amorphous Ho0.6Ga0.4O1.31N0.33 on GaN; ML-r2SCAN with hybrid band edges (remark: a learned potential made the glass; this method failed a lab check; 4f levels left out); electron barrier: 1.00 eV
amorphous Ti0.9Hf0.1O2 on AlGaAs2; ML-r2SCAN with hybrid band edges (remark: a learned potential made the glass; this method failed a lab check); electron barrier: -0.08 eV